Estimated by a model fitted to DFT

## rhombohedral lanthanum aluminate (R-3c), rhenium–gallium complex (Re_{La}–Ga_{O})
surrogate HSE06 hybrid DFT results
binding energy of the complex for (Ga_{O}–Re_{La})²⁺ from Ga_{O}⁺ + Re_{La}⁺ (positive means attraction): 1.73 eV